Estimates from a network trained on simulations for real and hypothetical materials.

tetragonal RhFe4 (#87), (312) slab | ML-r2SCAN | work function: 4.07 eV
Ac3AlS6 (Cmc21), (130) surface | ML-r2SCAN+rVV10 | ionization energy: 4.98 eV